# Estimates from a network trained on simulations for real and hypothetical materials

Pd replacing Y (Pd<sub>Y</sub>) in YNbO<sub>4</sub> in I4<sub>1</sub>/a, No. 88 (in the growth that favours it most) was studied in ML-r2SCAN with HSE06 band edges (remark: further charges may be stable), where its midgap formation energy equals 1.44 eV.

Within an ML model of the study of a defect (r2SCAN, against HSE06's band edges), a Pt-on-Ba antisite (Pt<sub>Ba</sub>) in Ba<sub>2</sub>PtO<sub>4</sub> in P1, No. 1 (remark: further charges may be stable) is found to have an energy of formation of the defect with the Fermi energy at the gap centre, in the growth limit that favours it of 2.16 eV.

Within ML-r2SCAN with HSE06 band edges, Ba replacing F (Ba<sub>F</sub>) in PtAlF<sub>7</sub> in P2<sub>1</sub>/c, No. 14 (in the growth that favours it most) (remark: further charges may be stable) is found to have a midgap formation energy of 4.25 eV.

The Sr self-interstitial (Sr<sub>i</sub>) in SrCd<sub>2</sub>P<sub>2</sub> in P-3m1, No. 164 (in the growth that favours it most) was studied in ML-r2SCAN+rVV10 with HSE06 band edges (remark: further charges may be stable), where its midgap formation energy equals 2.75 eV.